ML-r2SCAN+rVV10 gives KLuCoS3 (Cmcm) a formation enthalpy of -1.54 eV per atom.